Neural-network predictions for known or invented materials.

When Pd6GeAs2 (space group P-62m) is calculated with ML-r2SCAN, the stiffness matrix element C33 is 169 GPa.

We ran ML-r2SCAN on Tb8CoSi9Tc3Ir6 (space group P6_3mc, #186) and found that its stiffness matrix element C33 is 246 GPa.

When La3Al9Zn2In3Ni (space group R3m, #160) is calculated with ML-r2SCAN, the stiffness matrix element C33 is 139 GPa.

When Si7O4N2 (space group P2_1, #4) is calculated with ML-r2SCAN, the stiffness matrix element C33 is 197 GPa.

When Pd2Ag4Sb (space group R-3m, #166) is calculated with ML-r2SCAN, the stiffness matrix element C33 is 160 GPa.

When BaAgSi (space group Immm) is calculated with ML-r2SCAN, the stiffness matrix element C33 is 70 GPa.

We ran ML-r2SCAN on Rh3RuAl2 (space group P-3m1, #164) and found that its stiffness matrix element C33 is 410 GPa.

When FrCr5Te8 (space group C2/m, #12) is calculated with ML-r²SCAN+rVV10, the stiffness matrix element C33 is 67 GPa.

When Rb4BePoSe6 (space group P-1, #2) is calculated with ML-r²SCAN+rVV10, the stiffness matrix element C33 is 32 GPa.

When Y2Ga3Ir4 (space group P-3m1, #164) is calculated with ML-r2SCAN, the stiffness matrix element C33 is 221 GPa.

When YMnFeC2 (space group I-4m2, #119) is calculated with ML-r2SCAN, the stiffness matrix element C33 is 231 GPa.

When SrHfSc5Pt6 (space group P4/mmm) is calculated with ML-r2SCAN, the stiffness matrix element C33 is 161 GPa.

When BaLaAgO2S (space group Cmcm, #63) is calculated with ML-r²SCAN+rVV10, the stiffness matrix element C33 is 125 GPa.

When Sc6GaP2S3 (space group C2/m, #12) is calculated with ML-r2SCAN, the stiffness matrix element C33 is 166 GPa.

When YbPtO (space group P42/mmc) is calculated with ML-r2SCAN, the stiffness matrix element C33 is 194 GPa.

We ran ML-r2SCAN on La2HfN3 (space group P4/nmm, #129) and found that its stiffness matrix element C33 is 242 GPa.